| Compound | Space group | Theory | Stiffness coefficient c44 [GPa] |
|---|---|---|---|
| Ca₃Ga₃Ir | P6̄ | ML-DFT (r2SCAN) | 35.2 |
| CuS₂Sc₆Se₃ | C2/m | ML-DFT (r2SCAN) | 67.8 |
| Sc3Ag3SeS2O3 | Pcca | ML-DFT (r2SCAN) | 23.0 |
| F₆K₂LiMn | I4/mmm | ML-r2SCAN+U | 27.9 |
| NiPdSe₂ | P4̄m2 | ML-DFT (r2SCAN) | 12.4 |
| CuGa₃Pt₄Sr₂ | P4̄m2 | ML-DFT (r2SCAN) | 36.9 |
| C26H31FO3 | P1 | ML-r2SCAN+rVV10 | 5.6 |
| LiAu3Sn4 | P63mc | ML-DFT (r2SCAN) | 24.6 |
| MnO₆Pb₂U | P2₁/c | ML-r2SCAN+U | 45.9 |
| As₄Hf₂NbNi₂Pd₂ | P3̄m1 | ML-DFT (r2SCAN) | 54.6 |
| FLa₆NTi₂ | Fm3̄m | ML-r2SCAN+rVV10 | 36.7 |
| Ba₂P₂Pt | C2/m | ML-r2SCAN+rVV10 | 35.3 |
| Gd₆Ge₁₀Sn₃Sr₃ | R3̄m | ML-DFT (r2SCAN) | 37.7 |
| NbO₈Sc₂Ta | P321 | ML-r2SCAN+U and HSE06 | 82.7 |
| H₁₅C₁₀N₃O₇ | P1̄ | ML-DFT (r2SCAN) | 10.3 |
| Ca₂Ir₃PdSi₄ | P4̄m2 | ML-DFT (r2SCAN) | 57.3 |
| CuSc₂Sn | Pmma | ML-DFT (r2SCAN) | 44.6 |
| C₂FeV₂ | I4/mmm | ML-DFT (r2SCAN) | 117.4 |
| Bi₂S₅Tl₄ | Pnma | ML-r2SCAN+rVV10 | 15.9 |
| Fe₂InSi₂ | I4/mmm | ML-DFT (r2SCAN) | 58.1 |
| AlCuHf₄ | Pbam | ML-DFT (r2SCAN) | 72.5 |
| SrMgNi8Sn4 | Cmmm | ML-DFT (r2SCAN) | 42.5 |
| MnSn₂V₃ | P4/mmm | ML-DFT (r2SCAN) | 67.1 |
| Ga₅P₅V₂ | Cmcm | ML-DFT (r2SCAN) | 55.3 |
| As₁₀Ba | Cmc2₁ | ML-DFT (r2SCAN) | 12.3 |
| C₃Nb₂Ti | P3̄m1 | ML-DFT (r2SCAN) | 224.2 |
| Ca₂Fe₂Se₅ | Ima2 | ML-r2SCAN+U | 18.0 |
| AlZn5Co6Ni21 | R-3m | ML-DFT (r2SCAN) | 80.8 |
| Nd2AgGa | Fm-3m | ML-DFT (r2SCAN) | 27.5 |
| MgBeTe2 | P-4m2 | ML-r2SCAN+rVV10 and r2SCAN | 27.0 |
| Fe3AlN | Pm-3m | ML-DFT (r2SCAN) | 79.7 |
| C₅H₅BrFeN₃O₂ | P2₁/c | ML-r2SCAN+rVV10 | 7.8 |